Surrogate-model predictions

Compound, Functional, Remark, Result
NbGa₃(101)/RbN₃(100) interface, estimated r2SCAN+rVV10, this method failed a lab check: work of separation, work of separation (WoS) 0.82 J m-2
Li₂O(111) (antifluorite structure)/Ca(111) interface, estimated r2SCAN+rVV10, this method failed a lab check: a work of adhesion's change between two substrates, interfacial cleavage energy 0.36 J m-2
NiSi(210) (MnP structure)/Ag(001) interface, estimated r2SCAN+rVV10, "this method has passed no lab check, and failed one on pairs that react", interfacial cleavage energy 2.24 J m-2
Zr(10-11)/Cu₃TaTe₄(100) interface, estimated r2SCAN+rVV10, this method failed a lab check: work of separation, work of separation (WoS) 1.87 J m-2